## IrO2 (110) (P4_2/mnm) grown on AlInN2 (010) (Pmc2_1) [wurtzite (10-10)]
ML-r2SCAN+rVV10 results
remark: this method failed a lab check
work of separation W_sep: 1.91 J/m2

## Rb3AuO (110) (Pm-3m) grown on Hg2GeSe4 (001) (I-4)
ML-r2SCAN+rVV10 results
remark: this method failed a lab check
work of separation W_sep: 0.72 J/m2

## Pnnm InS(010) on P4mm BaTiO3(100)
ML-r2SCAN+rVV10 results
remark: this method failed a lab check
work of separation W_sep: 0.78 J/m2

## CuSe2 (101) (Pnnm) grown on MoB2 (10-11) (R-3m), lattice match 2
ML-r2SCAN+rVV10 results
remark: this method failed a lab check
work of separation W_sep: 2.62 J/m2

## Pnma BaCl2(100) on P-3m1 CaZn2P2(0001)
ML-r2SCAN+rVV10 results
remark: this method failed a lab check
work of separation W_sep: 0.40 J/m2

## Nb3B4 (001) (Immm) grown on TlBiTe2 (0001) (R-3m)
ML-r2SCAN+rVV10 results
remark: this method failed a lab check
work of separation W_sep: 1.90 J/m2

## Ni (110) (Fm-3m) grown on RbSmSe2 (0001) (R-3m)
ML-r2SCAN+rVV10 results
remark: this method failed a lab check
work of separation W_sep: 0.38 J/m2

## Fe2B (211) (I4/mcm) grown on Th (111) (Fm-3m)
ML-r2SCAN+rVV10 results
remark: this method failed a lab check
work of separation W_sep: 3.56 J/m2

## ZnGa2O4 (100) (Fd-3m) grown on WP2 (111) (Cmc2_1)
ML-r2SCAN+rVV10 results
remark: this method failed a lab check
work of separation W_sep: 2.10 J/m2

## ScB12 (100) (Fm-3m) grown on AgGaTe2 (110) (I-42d)
ML-r2SCAN+rVV10 results
remark: this method failed a lab check
work of separation W_sep: 1.23 J/m2

## Pd2Si (10-10) (P-62m) grown on CaF2 (110) (Fm-3m)
ML-r2SCAN+rVV10 results
remark: this method failed a lab check
work of separation W_sep: 0.64 J/m2

## Pnma NiSi(011) on Imma Ca3GeO(121)
ML-r2SCAN+rVV10 results
remark: this method failed a lab check
work of separation W_sep: 1.80 J/m2

## Cs2GeF6 (111) (Fm-3m) grown on GaF3 (01-12) (R-3c)
ML-r2SCAN+rVV10 results
remark: this method failed a lab check
work of separation W_sep: 0.18 J/m2

## ZrO2 (101) (P4_2/nmc) grown on CaZn2As2 (0001) (P-3m1)
ML-r2SCAN+rVV10 results
remark: this method failed a lab check
work of separation W_sep: 0.74 J/m2

## I-42d ZnSnAs2(100) on C2/m CuAl(11-2)
ML-r2SCAN+rVV10 results
remark: this method failed a lab check
work of separation W_sep: 1.65 J/m2

## Ir (111) (Fm-3m) grown on PtS (100) (P4_2/mmc)
ML-r2SCAN+rVV10 results
remark: this method failed a lab check
work of separation W_sep: 2.66 J/m2

## TiSe2 (0001) (P-3m1) grown on Ir (110) (Fm-3m)
ML-r2SCAN+rVV10 results
remark: this method failed a lab check
work of separation W_sep: 1.75 J/m2

## Fm-3m NiSi2(110) on R-3m CaGa2As2(11-20)
ML-r2SCAN+rVV10 results
remark: this method failed a lab check
work of separation W_sep: 1.28 J/m2

## FeNi (101) (P4/mmm) grown on W (111) (Im-3m), lattice match 3
ML-r2SCAN+rVV10 results
remark: this method failed a lab check
work of separation W_sep: 4.42 J/m2

## TaAs (103) (I4_1md) grown on SrTiO3 (110) (Pm-3m), lattice match 4
ML-r2SCAN+rVV10 results
remark: this method failed a lab check
work of separation W_sep: 0.92 J/m2

## Sb (0001) (R-3m) grown on ZnO (11-20) (P6_3mc)
ML-r2SCAN+rVV10 results
remark: this method failed a lab check
work of separation W_sep: 0.56 J/m2

## P-4m2 InGaSb2(100) [zincblende (110)] on P63/mmc MoSe2(0001), fit 2
ML-r2SCAN+rVV10 results
remark: this method failed a lab check
work of separation W_sep: 0.24 J/m2

## ScGe (001) (Cmcm) grown on MnF2 (110) (P4_2/mnm)
ML-r2SCAN+rVV10 results
remark: this method failed a lab check
work of separation W_sep: 1.12 J/m2

## KHgF3 (100) (Pm-3m) grown on MgO (100) (Fm-3m), lattice match 2
ML-r2SCAN+rVV10 results
remark: this method failed a lab check
work of separation W_sep: 1.28 J/m2

## AlGa3N4 (010) (Cm) [wurtzite (11-20)] grown on Si (100) (Fd-3m)
ML-r2SCAN+rVV10 results
remark: this method failed a lab check
work of separation W_sep: 2.27 J/m2

## MgI2 (0001) (P-3m1) grown on AgInSe2 (101) (I-42d)
ML-r2SCAN+rVV10 results
remark: this method failed a lab check
work of separation W_sep: 0.15 J/m2

## ScNiSb (100) (F-43m) grown on Cu3PSe4 (010) (Pmn2_1)
ML-r2SCAN+rVV10 results
remark: this method failed a lab check
work of separation W_sep: 1.53 J/m2

## GaF3 (11-20) (R-3c) grown on Cu (100) (Fm-3m)
ML-r2SCAN+rVV10 results
remark: this method failed a lab check
work of separation W_sep: 0.95 J/m2

## Fm-3m TbTe(100) on P42/mnm SnO2(110)
ML-r2SCAN+rVV10 results
remark: this method failed a lab check
work of separation W_sep: 2.10 J/m2

## HoAs (100) (Fm-3m) grown on CaMg2As2 (0001) (P-3m1)
ML-r2SCAN+rVV10 results
remark: this method failed a lab check
work of separation W_sep: 1.01 J/m2

## CdSe (0001)A (P6_3mc) grown on SrF2 (111) (Fm-3m), lattice match 2
ML-r2SCAN+rVV10 results
remark: this method failed a lab check
work of separation W_sep: 0.41 J/m2

## Fm-3m Ni(100) on I41/a SrZnF4(001)
ML-r2SCAN+rVV10 results
remark: this method failed a lab check
work of separation W_sep: 0.89 J/m2